Estimated by a model fitted to DFT

* HfZrO4 [Pc], O on Hf's site next to a vacancy of Hf, an ordered alloy: estimated HSE06 (remark: shallow levels aren't counted) transition level above valence band (-5/-6) 3.79 eV
* rhombohedral perovskite lanthanum aluminate, v_Al-Na_La pair: ML-predicted HSE06 (remark: shallow levels aren't counted) transition level above valence band (-1/-2) 1.07 eV
* zinc-blende ZnS, F_i-Cu_Zn pair: ML-HSE06 (remark: shallow levels aren't counted) transition level above valence band (+1/0) 0.12 eV
* wurtzite GaN [P63mc], Cl on N's site next to Fe on Ga's site: ML-estimated HSE06 (remark: shallow levels aren't counted) transition level above valence band (+2/+1) 1.22 eV
* monoclinic gallium oxide, Cu_i-I_O pair: estimated HSE06 (remark: shallow levels aren't counted) transition level above valence band (+5/+4) 0.07 eV
* molybdenite (molybdenum disulfide) [P63/mmc], S_i-Sc_Mo pair: ML-predicted HSE06 (remark: shallow levels aren't counted) transition level above valence band (-1/-2) 1.09 eV
* m-zirconia, v_O-Be_Zr pair: surrogate HSE06 (remark: shallow levels aren't counted) transition level above valence band (-1/-2) 4.9 eV
* β-silicon nitride, Na_i-P_N pair: surrogate HSE06 (remark: shallow levels aren't counted) transition level above valence band (+1/-1) 4.42 eV
* alpha-alumina [R-3c], Be_i-Zr_Al pair: surrogate HSE06 (remark: shallow levels aren't counted) transition level above valence band (+1/0) 6.22 eV
* MgO (magnesium oxide), Nb_Mg-B_Mg pair: ML-estimated HSE06 (remark: shallow levels aren't counted) transition level above valence band (+4/+3) 2.34 eV
* fluorite ceria, Sc_Ce-Cd_Ce pair: ML-estimated HSE06 (remark: shallow levels aren't counted) transition level above valence band (-1/-3) 1.27 eV
* 4H-SiC [P63mc], Bi on Si's site next to Mg on Si's site: surrogate HSE06 (remark: shallow levels aren't counted) transition level above valence band (0/-1) 0.75 eV
* HfO2 [Pca21], Cd on Hf's site next to interstitial Be: estimated HSE06 (remark: shallow levels aren't counted) transition level above valence band (0/-2) 4.84 eV
* tetragonal rutile tin dioxide, Mn_i-Cu_i pair: surrogate HSE06 (remark: shallow levels aren't counted) transition level above valence band (+3/+2) 1.61 eV
* Si (silicon), Cu_i-As_Si pair: surrogate HSE06 (remark: shallow levels aren't counted) transition level above valence band (+1/0) 0.76 eV
* AlN (aluminum nitride), Na_i-C_N pair: surrogate HSE06 (remark: shallow levels aren't counted) transition level above valence band (+1/0) 1.18 eV
* α-quartz germanium dioxide, Ti_Ge-Si_Ge pair: ML-estimated HSE06 (remark: shallow levels aren't counted) transition level above valence band (+1/0) 0.42 eV
* InGaZnO4 [P2/m], P on In's site next to a vacancy of O, an ordered alloy: ML-HSE06 (remark: shallow levels aren't counted) transition level above valence band (+4/+2) 2.12 eV
* zircon-type ZrSiO4, Re_Si-Ag_Si pair: ML-HSE06 (remark: shallow levels aren't counted) transition level above valence band (+2/+1) 1.34 eV
* ZnO (zinc oxide), Na_Zn-C_O pair: estimated HSE06 (remark: shallow levels aren't counted) transition level above valence band (+3/+1) 1.02 eV
* cubic indium oxide, Fe_In-C_In pair: estimated HSE06 (remark: shallow levels aren't counted) transition level above valence band (+2/+1) 0.6 eV
* Ge (germanium), Zn_Ge-Ga_Ge pair: surrogate HSE06 (remark: shallow levels aren't counted) transition level above valence band (-1/-2) 0.27 eV
* tetragonal strontium titanate, F_i-W_Ti pair: ML-predicted HSE06 (remark: shallow levels aren't counted) transition level above valence band (+3/+2) 0.43 eV
* 2H-tungsten disulfide, O_S-Cd_W pair: estimated HSE06 (remark: shallow levels aren't counted) transition level above valence band (-2/-3) 1.28 eV
* c-boron nitride, Mg_B-C_N pair: ML-estimated HSE06 (remark: shallow levels aren't counted) transition level above valence band (+2/+1) 0.39 eV
* wurtzite beryllium oxide [P63mc], S_O-Re_Be pair: surrogate HSE06 (remark: shallow levels aren't counted) transition level above valence band (-2/-3) 8.86 eV
* cubic scandium oxide, Y_Sc-Hf_Sc pair: ML-estimated HSE06 (remark: shallow levels aren't counted) transition level above valence band (+1/-1) 5.18 eV
* cuprite (cuprous oxide), Sn_Cu-Na_Cu pair: ML-HSE06 (remark: shallow levels aren't counted) transition level above valence band (0/-1) 1.89 eV
* GaAs (gallium arsenide), Fe_i-Ta_Ga pair: surrogate HSE06 (remark: shallow levels aren't counted) transition level above valence band (+2/+1) 0.58 eV
* hafnon (hafnium silicate), Zn_Hf-Y_Hf pair: ML-estimated HSE06 (remark: shallow levels aren't counted) transition level above valence band (-1/-2) 1.38 eV
* 2H-tungsten diselenide [P63/mmc], Cr_i-Li_W pair: estimated HSE06 (remark: shallow levels aren't counted) transition level above valence band (0/-1) 0.55 eV